Task: estimate the ML-r²SCAN result for ScBi$_{2}$O$_{4}$I (P$\bar{1}$).
Answer: ε(0) 29

Task: estimate the ML-r²SCANh result for Mo$_{3}$PbAu$_{6}$O$_{13}$ (Ama2).
Answer: ε(0) 14

Task: estimate the ML-r²SCAN and HSE06 result for YBiF$_{6}$ (Ibam).
Answer: ε(0) 15

Task: estimate the ML-r²SCAN result for MnOH·H2O (P21/c).
Answer: ε(0) 8

Q: What does ML-r²SCAN give for HgP$_{4}$ (P$\bar{3}$m1)?
A: The ε(0) is 16.

Task: estimate the ML-r²SCAN result for Y(GaBr$_{4}$)$_{3}$ (Fm$\bar{3}$c).
Answer: ε(0) 5.4

Q: What does ML-r²SCAN give for α-BiTaO$_{4}$?
A: The ε(0) is 51.

Q: What does ML-r²SCAN and HSE06 give for Ga$_{2}$Ti$_{2}$O$_{7}$ (R3)?
A: The ε(0) is 23.

Q: What does ML-r²SCAN give for ZnP$_{2}$N$_{4}$ (Cc)?
A: The ε(0) is 9.

Q: What does ML-r²SCAN give for Sn$_{3}$Pd$_{2}$PbI$_{2}$F$_{10}$ (I$\bar{4}$)?
A: The ε(0) is 25.

Task: estimate the ML-r²SCAN and r²SCAN+rVV10 result for Sr$_{2}$La$_{2}$SnS$_{5}$O$_{3}$ (P2$_{1}$).
Answer: ε(0) 14

Task: estimate the ML-r²SCAN result for Y2K2Se3S (Cm).
Answer: ε(0) 12

Q: What does ML-r²SCAN+U, with HSE06's ε∞ give for KNa2RaFeTi3Si4O18 (P1)?
A: The ε(0) is 12.

Q: What does ML-r²SCAN+U give for Ca$_{3}$Cr$_{2}$Cu$_{6}$C$_{3}$O$_{15}$ (P2/m)?
A: The ε(0) is 11.

Task: estimate the ML-r²SCAN and r²SCAN+rVV10 result for Sr$_{2}$AgSb (C2/m).
Answer: ε(0) 23

Q: What does ML-r²SCANh give for Ca$_{5}$ZrV$_{6}$O$_{22}$ (Pbca)?
A: The ε(0) is 12.

Task: estimate the ML-r²SCAN result for stannite Cu$_{2}$ZnSnS$_{4}$.
Answer: ε(0) 12

Q: What does ML-r²SCAN give for Ca$_{3}$WO$_{6}$ (P1)?
A: The ε(0) is 17.

Q: What does ML-r²SCAN give for BaSi$_{2}$O$_{5}$ (Cmce)?
A: The ε(0) is 11.

Q: What does ML-r²SCAN give for LiHSO$_{4}$ (P2$_{1}$/c)?
A: The ε(0) is 4.5.

Q: What does ML-r²SCAN and r²SCAN+rVV10 give for Y2GeCl2 (P-3m1)?
A: The ε(0) is 22.

Q: What does ML-r²SCAN and r²SCAN+rVV10 give for SrAlBS$_{4}$ (P2$_{1}$/m)?
A: The ε(0) is 10.

Task: estimate the ML-HSE06+D3 result for CsK$_{2}$Cu$_{3}$P$_{2}$ (R$\bar{3}$m).
Answer: ε(0) 10

Task: estimate the ML-r²SCAN result for Li4Mg3Ge2N6 (C2/m).
Answer: ε(0) 14

Task: estimate the ML-r²SCAN+U+rVV10 and HSE06 result for ZnVF$_{5}$ (C2/c).
Answer: ε(0) 8

Q: What does ML-r²SCAN give for Fe$_{4}$O$_{3}$(AsO$_{4}$)$_{2}$ (P$\bar{1}$)?
A: The ε(0) is 16.

Task: estimate the ML-r²SCAN result for As$_{2}$O$_{5}$ (P4/n).
Answer: ε(0) 10

Task: estimate the ML-r²SCAN and r²SCAN+rVV10 result for Mg4GeSe5 (I4).
Answer: ε(0) 34

Q: What does ML-r²SCAN give for Pb$_{3}$In$_{2}$S$_{6}$ (C2/m)?
A: The ε(0) is 61.

Task: estimate the ML-r²SCAN+rVV10, with HSE06's ε∞ result for Au$_{2}$SiS$_{3}$ (P4/mcc).
Answer: ε(0) 6.2

Q: What does ML-r²SCAN give for BaSbO2F (Cmcm)?
A: The ε(0) is 11.

Task: estimate the ML-r²SCAN and HSE06 result for Cu$_{3}$V$_{2}$O$_{8}$ (P$\bar{1}$).
Answer: ε(0) 9